Formula; Symmetry; Functional; Remark; Result
non-crystalline ZrGaOxNy (Zr:Ga = 60:40, O:N = 70:30); -; ML-r2SCAN+rVV10; a learned potential made the glass; gravimetric density 5.4 g/cm³
Cs2S2O6; P63mc; ML-r2SCAN; -; hole effective mass m_p* 4 mₑ